None of the values below was calculated or measured; each is a machine-learned estimate of what the named method would yield. Some random noise has been added.

ML-estimated HSE06 puts the complex binding energy (neutral defects, positive = bound) for interstitial B next to interstitial Na in cubic BAs (F-43m) at 1.6 eV.
The binding energy (energy released on pairing) for neutral defects that ML-estimated HSE06 assigns to Cl on O's site next to Ni on Sn's site in rutile SnO2 (P42/mnm) is 3.1 eV.
ML-estimated HSE06 binding energy for neutral pair from neutral constituents (> 0 is attractive) for O at the As position complexed with interstitial Al in AsGa: 2.4 eV.
The pair binding energy for neutral defects (positive means attraction) obtained with ML-estimated HSE06 for barium on the zinc site neighboring zirconium in an interstitial position in ZnSe (zinc selenide) is 1.1 eV.
The ML-estimated HSE06 number for the binding energy of the complex (positive if bound) for neutral defects of the gold-tantalum pair (Au_Zn–Ta_Zn) in zinc-blende ZnTe is about 2.3 eV.
Here the pair binding energy for neutral pair from neutral constituents (> 0 is attractive) for Br on O's site next to interstitial Fe in theta-Al2O3 (C2/m) is given by ML-estimated HSE06 as about -0.76 eV.
System: Cu on Hf's site next to interstitial Fe in HfZrO4 (Pc, an ordered alloy); functional: ML-estimated HSE06; complex binding energy (neutral defects, energy released on pairing): 6.3 eV.
Density functional theory with ML-estimated HSE06 puts the binding energy (positive if they attract) (between neutral defects) for Br on O's site next to Te on O's site in ZrSiO4 (I41/amd) at -0.3 eV.
